Surrogate-model predictions

{"formula": "GaAs", "case": "carbon–nickel complex (C_Ga–Niᵢ)", "xc": "ML-HSE06 hybrid DFT", "pairing energy (positive = bound) for Fermi energy at the valence band edge [eV]": 0.09}
{"formula": "β-Ga2O3", "sg": "C2/m", "case": "interstitial Cl next to interstitial Co", "xc": "surrogate HSE06 hybrid DFT", "remark": "shallow levels aren't counted", "(+1/0) CTL above the VBM [eV]": 3.25}
{"formula": "rutile SnO2", "sg": "P42/mnm", "case": "Al on Sn's site next to Zr on Sn's site", "xc": "ML-HSE06 hybrid DFT", "remark": "shallow levels aren't counted", "(0/-1) CTL below the CBM [eV]": 1.95}
{"formula": "HfO2", "sg": "P21/c", "case": "Fe migration by the interstitial mechanism, monoclinic, charge +4", "xc": "ML-predicted r2SCAN meta-GGA", "migration barrier [eV]": 3.02}
{"formula": "alpha-Al₂O₃", "sg": "No. 167", "case": "manganese–zirconium complex (Mn_Al–Zr_Al)", "xc": "estimated HSE06 hybrid DFT", "pairing energy (positive = bound) for Mn_Al⁺¹ + Zr_Al⁺¹ ⇌ (Mn_Al–Zr_Al)⁺² [eV]": -0.18}
{"formula": "zinc-blende ZnS", "case": "selenium–nickel complex (Se_S–Niᵢ)", "xc": "estimated HSE06 hybrid DFT", "pairing energy (positive = bound) for Se_S⁰ + Niᵢ⁺¹ ⇌ (Se_S–Niᵢ)⁺¹ [eV]": 0.11}
{"formula": "CaF₂", "sg": "No. 225", "case": "diffusion of interstitial arsenic, fluorite-type, 1+ charge state", "xc": "estimated HSE06 hybrid DFT", "migration barrier [eV]": 1.19}
{"formula": "m-ZrO₂", "case": "beryllium–niobium complex (Be_Zr–Nb_Zr)", "xc": "surrogate HSE06 hybrid DFT", "remark": "shallow levels aren't counted", "(+1/-1) CTL below the CBM [eV]": 3.98}
{"formula": "4H-SiC", "case": "chlorine–oxygen complex (Cl_C–O_C)", "xc": "ML-HSE06 hybrid DFT", "remark": "shallow levels aren't counted", "(+5/+3) CTL above the VBM [eV]": 0.49}
{"formula": "MgO", "case": "germanium–sodium complex (Ge_Mg–Na_Mg)", "xc": "ML-predicted HSE06 hybrid DFT", "pairing energy (positive = bound) for Ge_Mg⁺² + Na_Mg⁻¹ ⇌ (Ge_Mg–Na_Mg)⁺¹ [eV]": 0.97}
{"formula": "BN", "sg": "F-43m", "case": "Fe on B's site next to interstitial Cu", "xc": "surrogate HSE06 hybrid DFT", "pairing energy (positive = bound) for Fe_B⁰ + Cuᵢ⁺¹ ⇌ (Fe_B–Cuᵢ)⁺¹ [eV]": 0.87}
{"formula": "α-SnO", "case": "beryllium–bromine complex (Be_Sn–Br_O)", "xc": "surrogate HSE06 hybrid DFT", "remark": "shallow levels aren't counted", "(+1/0) CTL above the VBM [eV]": 0.28}